Machine-learning estimates, not calculations

Sc(0001) in contact with AlF3(11−20) by surrogate r2SCAN+rVV10 (remark: this method failed a lab check: a work of adhesion's change between two substrates) => work of separation 1.33 J/m²
cubic ThTe(110)/cubic LaMg(111) interface by surrogate r2SCAN+rVV10 => work of separation 1.42 J/m²
cubic TiN(100)/tetragonal AgAlTe2(110) interface by surrogate r2SCAN+rVV10 (remark: this method failed a lab check: work of separation) => work of separation 0.66 J/m²
orthorhombic BaPd(010)/cubic LuNiSb(110) interface by surrogate r2SCAN+rVV10 (remark: this method failed a lab check: work of separation) => work of separation 1.36 J/m²
orthorhombic ScGe(111)/hexagonal ZrNi3(0001) interface by surrogate r2SCAN+rVV10 => work of separation 2.8 J/m²
rhombohedral B(01-12)/cubic BeSe(110) interface by surrogate r2SCAN+rVV10 => work of separation 1.53 J/m²
cubic LuIr2(111)/orthorhombic MoO3(100) interface by surrogate r2SCAN+rVV10 (remark: this method failed a lab check: work of separation) => work of separation 3.39 J/m²
cubic CsPbCl3(110)/cubic La2O3(110) interface by surrogate r2SCAN+rVV10 => work of separation 0.71 J/m²